This document contains no calculations or measurements, only machine-learned estimates of what each named method would give. Some random noise has been added.

For reference, the surrogate HSE06 hybrid DFT binding energy (positive if they attract) (between neutral defects) for an Y substitutional on Hf complexed with interstitial N in monoclinic HfO₂ (P2₁/c, monoclinic) is 1.90 eV.
If you need the pair binding strength (energy by which the neutral pair lies below its separate neutral constituents) for substitutional chromium on the W site adjacent to the chromium-on-W substitution in single-layer WSe2, surrogate HSE06 hybrid DFT gives about 1.30 eV.
Modelling Se on O's site next to Ta on In's site in InGaZnO4 (P2/m, an ordered alloy) with surrogate HSE06 hybrid DFT, one finds that the binding energy (positive if they attract) (between neutral defects) is 0.09 eV.
The surrogate HSE06 hybrid DFT prediction for the binding energy of the complex (energy cost of separating the pair) for neutral pair from neutral constituents of the v(Ga)–Ruᵢ pair in GaSb-I is about 2.20 eV.
The binding energy (positive if they attract) (between neutral defects) for a defect pair of a Sr vacancy and a Li interstitial in tetragonal SrTiO$_{3}$, according to surrogate HSE06 hybrid DFT, is 4.67 eV.
In the case of Se on Te's site next to interstitial Mn in ZnTe (F-43m), the pair binding energy (neutral pair from neutral constituents, positive if bound) from surrogate HSE06 hybrid DFT is 0.54 eV.
For the association energy (positive if bound) for neutral defects for a complex of Re replacing Hf and interstitial Ti in o-HfO2 (Pca21), the surrogate HSE06 hybrid DFT value is 5.96 eV.
Modelling N_O–Alᵢ in monoclinic zirconia with surrogate HSE06 hybrid DFT, one finds that the association energy (neutral pair from neutral constituents, isolated defects minus complex) is 4.3 eV.
We report the surrogate HSE06 hybrid DFT binding energy (positive if they attract) (between neutral defects) for the complex formed by interstitial Ni and substitutional N on the O site in rutile GeO2 as about 3.57 eV.
The predicted E_bind (positive means attraction) for neutral pair from neutral constituents for a Co–Ru defect pair (Co_{i}–Ru_{La}) in rhombohedral perovskite AlLaO3, using surrogate HSE06 hybrid DFT, is 2.36 eV.
[surrogate HSE06 hybrid DFT] The binding energy (positive if they attract) (between neutral defects) for the (Se(C)–Mo(i)) defect complex in 4H-SiC is 1.1 eV.
With the surrogate HSE06 hybrid DFT functional, the neutral-pair binding energy (positive when the pair is more stable than its separate neutral parts) for the first-neighbour pair formed by the manganese adatom and one oxygen atom adsorbed on the sheet in single-layer WS2 works out to 3.7 eV.
The surrogate HSE06 hybrid DFT result for the pair dissociation energy (energy needed to split the neutral pair into isolated neutral defects) of an extra copper atom on the monolayer and the P_Mo substitutional defect on neighbouring sites in single-layer MoTe2 is 2.6 eV.
Checked the surrogate HSE06 hybrid DFT association energy (positive if bound) for neutral defects for a Be substitutional on Ti next to a missing Ti atom in rutile TiO2 and got about -1.5 eV.
